InAs0.6875P0.3125–Ga0.5625Al0.4375Sb heterointerface, strained to InAs (001) by ML-HSE06 with spin–orbit coupling (remark: this method failed a lab check) -> conduction-band edge of Ga0.5625Al0.4375Sb above that of InAs0.6875P0.3125 1.16 eV
In0.1875Al0.8125N–Al0.5625Ga0.4375N heterointerface, strained to AlN (0001) by ML-HSE06 with spin–orbit coupling (remark: this method failed a lab check) -> conduction-band edge of Al0.5625Ga0.4375N above that of In0.1875Al0.8125N 0.49 eV
InAs–In0.8125Ga0.1875As0.375P0.625 heterointerface, strained to InP (110) by ML-HSE06 with spin–orbit coupling (remark: this method failed a lab check) -> conduction-band edge of In0.8125Ga0.1875As0.375P0.625 above that of InAs 0.25 eV
Al0.75Ga0.25P/Al0.5625Ga0.4375As0.6875Sb0.3125 on Al0.3125Ga0.6875P(001) by ML-HSE06 with spin–orbit coupling (remark: this method failed a lab check) -> conduction-band edge of Al0.5625Ga0.4375As0.6875Sb0.3125 above that of Al0.75Ga0.25P 0.04 eV
In0.375Ga0.625As–In0.0625Ga0.9375P0.6875Sb0.3125 heterointerface, strained to GaAs (001) by ML-HSE06 with spin–orbit coupling (remark: this method failed a lab check) -> conduction-band edge of In0.0625Ga0.9375P0.6875Sb0.3125 above that of In0.375Ga0.625As 0.68 eV
MgSe–Hg0.5Mg0.5Se heterointerface, strained to InP (001) by ML-HSE06 with spin–orbit coupling (remark: this method failed a lab check) -> conduction-band edge of Hg0.5Mg0.5Se above that of MgSe -1.34 eV
In0.3125Al0.6875As0.9375P0.0625/Zn0.625Mg0.375Se on GaAs0.875P0.125(001) by ML-HSE06 with spin–orbit coupling (remark: this method failed a lab check) -> conduction-band edge of Zn0.625Mg0.375Se above that of In0.3125Al0.6875As0.9375P0.0625 -0.11 eV
InAs/In0.25Al0.625Ga0.125As0.375Sb0.625 on InAs(001) by ML-HSE06 with spin–orbit coupling (remark: this method failed a lab check) -> conduction-band edge of In0.25Al0.625Ga0.125As0.375Sb0.625 above that of InAs 1.13 eV
In0.625Al0.25Ga0.125As0.4375Sb0.5625–GaAs0.625Sb0.375 heterointerface, strained to In0.5Al0.5As (001) by ML-HSE06 with spin–orbit coupling (remark: this method failed a lab check) -> conduction-band edge of GaAs0.625Sb0.375 above that of In0.625Al0.25Ga0.125As0.4375Sb0.5625 -0.14 eV
Al0.8125Ga0.1875As–Hg0.1875Zn0.8125Se heterointerface, strained to GaAs (110) by ML-HSE06 with spin–orbit coupling (remark: this method failed a lab check) -> conduction-band edge of Hg0.1875Zn0.8125Se above that of Al0.8125Ga0.1875As -0.61 eV
In0.875Al0.125P/AlAs0.125Sb0.875 on InP(001) by ML-HSE06 with spin–orbit coupling (remark: this method failed a lab check) -> conduction-band edge of AlAs0.125Sb0.875 above that of In0.875Al0.125P 0.44 eV
InAs0.0625P0.9375–In0.625Ga0.375As heterointerface, strained to GaAs (001) by ML-HSE06 with spin–orbit coupling (remark: this method failed a lab check) -> conduction-band edge of In0.625Ga0.375As above that of InAs0.0625P0.9375 -0.29 eV